Output of a DFT surrogate for real and hypothetical materials (not calculations):

Q: What does ML-DFT-HSE06 give for SrFe2O2(AsO4)2 (space group #12)?
A: The estimated smallest direct band-gap energy E_g,dir is 2.11 eV.

Q: What does ML-DFT-r2SCAN give for Cs4Ca3F10 (space group I4/mmm)?
A: The estimated smallest direct band-gap energy E_g,dir is 7.35 eV.

Q: What does ML-DFT-HSE06 give for Cu3HfTa3O11 (space group #167)?
A: The estimated smallest direct band-gap energy E_g,dir is 2.99 eV.

Q: What does ML-r2SCAN+rVV10 give for BeZn2B26H30 (space group P3)?
A: The estimated smallest direct band-gap energy E_g,dir is 4.55 eV.

Q: What does ML-r2SCAN+rVV10 give for Tl2BaBe2F8 (space group #5)?
A: The estimated smallest direct band-gap energy E_g,dir is 5.27 eV.

Task: estimate the ML-r2SCAN+rVV10 result for C9H9P3O6 (space group P-4).
Answer: estimated smallest direct band-gap energy E_g,dir 5.05 eV

Q: What does ML-DFT-HSE06 give for Na4IrPdF12 (space group #150)?
A: The estimated smallest direct band-gap energy E_g,dir is 2.48 eV.

Q: What does ML-DFT-HSE06 give for Fr8MoAs14S4 (space group #5)?
A: The estimated smallest direct band-gap energy E_g,dir is 1.49 eV.

Q: What does ML-r2SCAN+rVV10 give for ordered Sr0.5Ba0.5Te (space group #123)?
A: The estimated smallest direct band-gap energy E_g,dir is 1.99 eV.

Q: What does ML-r2SCAN+rVV10 give for Zr2TeWO8 (space group #29)?
A: The estimated smallest direct band-gap energy E_g,dir is 2.16 eV.

Task: estimate the ML-DFT-HSE06 result for Sr6Gd2Mo3O18 (space group #148).
Answer: estimated smallest direct band-gap energy E_g,dir 3.52 eV

Task: estimate the ML-r2SCAN+rVV10 result for copper tungstate (space group #74).
Answer: estimated smallest direct band-gap energy E_g,dir 1.48 eV

Q: What does ML-HSE06+D3 give for Li2MgZn4TiS8 (space group #81)?
A: The estimated smallest direct band-gap energy E_g,dir is 3.05 eV.

Task: estimate the ML-DFT-HSE06 result for TlPdF4 (space group #14).
Answer: estimated smallest direct band-gap energy E_g,dir 2.26 eV

Q: What does ML-DFT-r2SCAN give for K2Al4Cr2PdC2O10 (space group #146)?
A: The estimated smallest direct band-gap energy E_g,dir is 1.84 eV.

Task: estimate the ML-r2SCAN+rVV10 result for K4ZrO4 (space group #14).
Answer: estimated smallest direct band-gap energy E_g,dir 3.53 eV

Task: estimate the ML-DFT-HSE06 result for AgBiZrS4 (space group Imma).
Answer: estimated smallest direct band-gap energy E_g,dir 1.53 eV

Q: What does ML-r2SCAN+rVV10 give for C15H11ClF3NO2S (space group #4)?
A: The estimated smallest direct band-gap energy E_g,dir is 3.60 eV.

Task: estimate the ML-DFT-HSE06 result for ordered Ba2Zr0.75Ti0.25Se0.5S3.5 (space group #12).
Answer: estimated smallest direct band-gap energy E_g,dir 1.43 eV

Task: estimate the ML-r2SCAN+U result for Mg3Mn2Ta2O12 (space group Pn-3).
Answer: estimated smallest direct band-gap energy E_g,dir 2.11 eV

Q: What does ML-GW (G0W0 from r2SCAN) give for SrLaCuOsO6 (space group #1)?
A: The estimated smallest direct band-gap energy E_g,dir is 1.30 eV.

Q: What does ML-DFT-r2SCAN give for RbAcNb2O7 (space group #123)?
A: The estimated smallest direct band-gap energy E_g,dir is 2.32 eV.

Q: What does ML-DFT-HSE06 give for Ba3LaMg6Fe2F26 (space group P21)?
A: The estimated smallest direct band-gap energy E_g,dir is 2.84 eV.

Q: What does ML-DFT-r2SCAN give for Sr6MgIn2Pt4O16 (space group R3m)?
A: The estimated smallest direct band-gap energy E_g,dir is 1.79 eV.